Within ML-r2SCAN, Rh-doped Al at 800 K is found to have a free energy of grain boundary segregation of -0.5 eV.
Within ML-HSE06, a substitutional N impurity at the S site (NS) in copper thiogallate (CuGaS₂) (I4̄2d) (remark: further charges may be stable) is found to have a (-1/0) acceptor level above the valence band of 0.5 eV.